Approximate values from a learned model for known or invented materials (not first-principles results)

Calculations on tetragonal MgPd4Zn8 (I4/mmm, No. 139) with ML-r2SCAN meta-GGA yield an interband ε2 (3 eV) of 7.68.

With ML-r2SCAN meta-GGA, we obtain for rhombohedral CaAlAg2In4 (R-3m, No. 166) an interband ε2 (3 eV) of 9.7.

Calculations on monoclinic Hf4NbV2Zn4Pd10 (P2_1/m, No. 11) with ML-r2SCAN meta-GGA yield an interband ε2 (3 eV) of 14.7.

Calculations on orthorhombic SrCaRh2Si2 (Pnma, No. 62) with ML-r2SCAN meta-GGA yield an interband ε2 (3 eV) of 8.4.